Source of all values: a machine-learned model estimating the named method's output, not calculations or measurements. Some random noise has been added.

For the Be_Si substitutional defect located at the SiGe(110)/VIr3 boundary (remark: an idealized interface), the estimated r²SCAN segregation energy (final minus initial energy as the dopant leaves the semiconductor interior for the best interface site) is about -0.9 eV.
For carbon on the Ge sublattice at an interface site in the CoSi2/Ge(111) stack (remark: an idealized interface), estimated r²SCAN gives the interface segregation energy (lowest-energy interface site minus semiconductor bulk site) as 1.2 eV.
Estimated r²SCAN | Li on Si(111) with substitutional carbon on the Si site at the interface (remark: an idealized interface) | dopant segregation energy | -0.68 eV
Checked the estimated r²SCAN best-site segregation energy for one oxygen atom in an interstitial position in the interfacial region of Lu5Si3/Si(100) (remark: an idealized interface) and got -1.1 eV.
Estimated r²SCAN dopant segregation energy for a single manganese interstitial at the interface between Y and Si(111) (remark: an idealized interface): -1.0 eV.
In this work, the interface segregation energy (referenced to the dopant inside the semiconductor, negative if the best interface site attracts it) for one palladium atom in an interstitial position placed at the amorphous Zn0.7Zr0.3O1.3-on-Si(100) interface (remark: an idealized interface; a learned potential made the glass) at the estimated r²SCAN level is about -1.2 eV.
Q: What is the estimated r²SCAN interfacial segregation energy (energy at the preferred interface site, taking the semiconductor interior as zero) for one zinc atom in place of a host Si atom sitting between the amorphous Dy0.9Si0.1O1.55 film and the SiGe(100) surface (remark: an idealized interface; a learned potential made the glass)? A: -0.29 eV.
Property: dopant segregation energy; system: an interstitial boron atom at the interface that Si(110) forms with Pd2Ga (relaxed from COD 8102983) (remark: an idealized interface); estimated r²SCAN value: -2.48 eV.
The predicted segregation energy per atom (most stable interface position minus a position inside the semiconductor) for a single vanadium interstitial at the SiGe(110) face beneath a layer of Re (remark: an idealized interface), using estimated r²SCAN, is -2.4 eV.
Applied to gold at an interstitial site in the interfacial region of amorphous Ta0.7La0.3O2.2/Si(100) (remark: an idealized interface; a learned potential made the glass), estimated r²SCAN gives the minimum segregation energy (interface minus semiconductor interior, at the most favourable site) as about -1.0 eV.
